Estimated by a model fitted to DFT

When Be(101̄0)/Ru(0001) is calculated with surrogate r2SCAN+rVV10, the work of separation per unit area is 5 J/m².
We ran surrogate r2SCAN+rVV10 on ZrRu(100)/CoSn₂(101) and found that its work of separation per unit area is 3.64 J/m².
When Co₂AlSi₂(011̄1)/Cu₂CdSnS₄(001) is calculated with surrogate r2SCAN+rVV10 (remark: this method failed a lab check: work of separation), the work of separation per unit area is 1.1 J/m².
When ScAs(100)/As(0001) is calculated with surrogate r2SCAN+rVV10, the work of separation per unit area is 0.53 J/m².
When R-3m KPrO2(10-14) on P212121 BaSiO3(001) is calculated with surrogate r2SCAN+rVV10, the work of separation per unit area is 0.66 J/m².
We ran surrogate r2SCAN+rVV10 on hexagonal Co(101̄0)/BaSnO₃(100) (remark: this method failed a lab check: work of separation) and found that its work of separation per unit area is 2.07 J/m².
We ran surrogate r2SCAN+rVV10 on the RhSi(001)/Al(111) interface (remark: this method has passed no lab check, and failed one on pairs that react) and found that its interface separation energy is 2.55 J/m².
When LaPd₃(111)/c-BN(111)B is calculated with surrogate r2SCAN+rVV10 (remark: this method failed a lab check: work of separation), the work of separation per unit area is 2.86 J/m².
We ran surrogate r2SCAN+rVV10 on the Zr-terminated SrZrO₃(101)/Au(111) interface (remark: this method failed a lab check: a work of adhesion's change between two substrates) and found that its interface separation energy is 1 J/m².
We ran surrogate r2SCAN+rVV10 on Pt(110)/Cs₂S(001) (remark: this method failed a lab check: work of separation) and found that its work of separation per unit area is 1.29 J/m².
We ran surrogate r2SCAN+rVV10 on Rb₂SnCl₆(100)/Ba₄As₂O(001) and found that its work of separation per unit area is 0.29 J/m².
We ran surrogate r2SCAN+rVV10 on Y₂C(0001)/AlB₂(0001) and found that its work of separation per unit area is 4.02 J/m².
When Fm-3m Ag(111) on Pm-3m Ni3Si(110) is calculated with surrogate r2SCAN+rVV10, the work of separation per unit area is 2.77 J/m².
When ZrTe₂(0001)/Hf₂Ge(112) is calculated with surrogate r2SCAN+rVV10, the work of separation per unit area is 1.53 J/m².
When BaAg₅(0001)/ScAlN₂(010) [wurtzite (10-10)] is calculated with surrogate r2SCAN+rVV10 (remark: this method failed a lab check: work of separation), the work of separation per unit area is 1.62 J/m².
When P-6m2 LiPd(0001) on F-43m BeS(100) is calculated with surrogate r2SCAN+rVV10 (remark: this method failed a lab check: work of separation), the work of separation per unit area is 1.43 J/m².